Estimated by a model fitted to DFT

{"formula": "α-Al2O3", "case": "Ta on Al's site next to interstitial Be", "xc": "ML-estimated HSE06", "remark": "shallow levels aren't counted", "transition level above valence band (+4/+3) [eV]": 3.95}
{"formula": "monoclinic HfO2", "case": "F atom at an interstitial site beside an I_O substitution", "xc": "estimated HSE06", "remark": "shallow levels aren't counted", "ε(+6/+4) referenced to the valence band edge [eV]": 0.45}